Machine-learning estimates, not calculations

crystal	symmetry	system	theory	result
β-Ga2O3	C2/m	K on the Ga sublattice next to Li at a site normally held by Ga	ML-estimated HSE06	binding energy when E_F lies at the conduction band's bottom -1.18 eV
bixbyite Y2O3	-	complex of a Mo atom occupying an Y site and interstitial Li	ML-estimated HSE06	fixed-charge binding energy for Mo_Y(-2) + Li_i(0) → Mo_Y–Li_i(-2) 1.11 eV
3C-GaP	-	nearest-neighbor pair of a Zn atom occupying a Ga site and Zn at a Ga site	ML-predicted HSE06	binding energy (positive if they attract) (Zn_Ga(-1) + Zn_Ga(-1) → Zn_Ga–Zn_Ga(-2)) -0.35 eV
anatase (TiO2)	-	single Cl atom replacing O and N substituting for O side by side	estimated HSE06	pair binding energy at total charge 0 0.13 eV
cuprite Cu2O	-	interstitial Mn adjacent to a vacancy on the O sublattice	surrogate HSE06	fixed-charge binding energy (q = 0) 0.55 eV
bulk 2H-MoS2	-	complex of W at a site normally held by Mo and one Cl atom in place of a host S atom at nearest-neighbour separation	ML-predicted HSE06	binding energy, neutral complex from neutral partners 0.06 eV
Hf0.5Zr0.5O2 in hafnia's polar orthorhombic form, with Hf and Zr in alternate (001) planes	-	complex of Si substituting for Hf and Ag substituting for Zr at nearest-neighbour separation	ML-estimated HSE06	binding energy (Fermi level at the host's own trapped hole's level) 0.64 eV
rutile GeO2	-	nearest-neighbour configuration of one Fe atom in an interstitial position and one Sc atom in place of a host Ge atom	ML-estimated HSE06	complex binding energy for total charge 0 0.79 eV
HfO2	Pca21	Lu on Hf's site next to interstitial Co	ML-predicted HSE06	Fermi-level-dependent binding energy at the host's own trapped hole's level 0.35 eV
monoclinic ZrO2	-	In_Zr-Nb_Zr pair	ML-predicted HSE06	binding energy (positive if they attract) (In_Zr(-1) + Nb_Zr(+1) → In_Zr–Nb_Zr(0)) 0.31 eV
SiGe, ordered as zinc blende (the real alloy is random)	-	O interstitial beside interstitial Na	ML-estimated HSE06	pair binding energy for a Fermi level at the conduction band's bottom 0.33 eV
4H-SiC	P63mc	F on the C sublattice adjacent to an extra Be atom between lattice sites	estimated HSE06	complex binding energy for total charge 0 2.18 eV
zinc-blende ZnSe	-	1NN complex of the V_Zn defect with substitutional Mg on the Zn site	estimated HSE06	binding energy in the neutral charge state 0.23 eV
tetragonal SrTiO3	I4/mcm	Ba on the Sr sublattice and In occupying one Ti site side by side	surrogate HSE06	binding energy (positive if they attract) (Ba_Sr(0) + In_Ti(-1) → Ba_Sr–In_Ti(-1)) -0.19 eV
cubic CaF2	-	single La atom replacing Ca and Se on the F sublattice on neighbouring sites	ML-HSE06	energy released by the reaction La_Ca(+1) + Se_F(+1) → La_Ca–Se_F(+2) -0.23 eV
wurtzite AlN	-	first-neighbour pair formed by one Y atom in place of a host Al atom and a single Li interstitial	estimated HSE06	equilibrium binding energy at the conduction band's bottom 0.78 eV
h-BN	P63/mmc	C_B substitutional defect as a nearest neighbour of P occupying one B site	ML-estimated HSE06	binding energy (positive if they attract) (C_B(+1) + P_B(+2) → C_B–P_B(+3)) -2.14 eV
wurtzite ZnO	-	1NN complex of an interstitial F atom with one N atom in an interstitial position	ML-estimated HSE06	binding energy of the pair in charge state +2 1.54 eV
α-quartz SiO2	-	nearest-neighbor pair of S on the O site and a F atom occupying an O site	estimated HSE06	binding energy (positive if they attract) (Fermi level at the valence band's top) -0.52 eV
zinc-blende ZnTe	-	1NN complex of Lu at a site normally held by Zn with Ni at an interstitial site	ML-estimated HSE06	neutral complex dissociation energy 0.26 eV
α-Al2O3	R-3c	La on Al's site next to interstitial Na	ML-estimated HSE06	pair binding energy (La_Al(0) + Na_i(-1) → La_Al–Na_i(-1)) 0.79 eV
wurtzite BeO	-	first-neighbour pair formed by a single Br atom replacing O and Zn at a site normally held by Be	estimated HSE06	equilibrium binding energy at the valence band's top -0.56 eV
wurtzite GaN	-	interstitial Ga atom directly beside substitutional Se on the N site	ML-predicted HSE06	stabilization energy of the pair in Se_N(+1) + Ga_i(+1) → Se_N–Ga_i(+2) -0.32 eV
bixbyite In2O3	-	interstitial F next to interstitial Mn	ML-HSE06	E_B (neutral) 2.19 eV
diamond (C)	-	In occupying one C site next to the Ag_C substitutional defect	ML-HSE06	charge-conserving binding energy for Ag_C(+1) + In_C(0) → Ag_C–In_C(+1) 5.23 eV
zircon-type HfSiO4	-	1NN complex of F on the O sublattice with Cl substituting for O	ML-predicted HSE06	complex binding energy, Cl_O(+1) + F_O(+1) → Cl_O–F_O(+2) -0.1 eV
germanium	-	Te substituting for Ge and a single C interstitial side by side	ML-HSE06	complex binding energy with E_F at mid-gap 0.64 eV
β-Si3N4	-	Ta_Si substitution paired with a vacancy on the nitrogen site	surrogate HSE06	charge-neutral pair binding energy 3.96 eV
A-La2O3	-	Na occupying one La site in the first coordination shell of Lu at a site normally held by La	estimated HSE06	binding energy with the Fermi level at the conduction band's bottom -0.05 eV
zinc-blende GaAs	-	Mn on the Ga site next to a Cl atom at an interstitial site	surrogate HSE06	stabilization energy of the pair in Mn_Ga(-1) + Cl_i(-1) → Mn_Ga–Cl_i(-2) 0.2 eV
tungstenite (WS2)	P63/mmc	Al on W's site next to C on W's site	surrogate HSE06	equilibrium binding energy at the valence band's top 0.56 eV
cubic BAs	-	Hf substituting for B adjacent to an extra Mn atom between lattice sites	surrogate HSE06	charge-neutral pair binding energy 0.43 eV